Estimates from a network trained on simulations for real and hypothetical materials.

compound, functional, remark, metal gate effective work function [eV]
interface between largely disordered BaTa and a-HfSiO4, ML-r²SCAN, a learned potential made the glass; this method failed a lab check, 3.50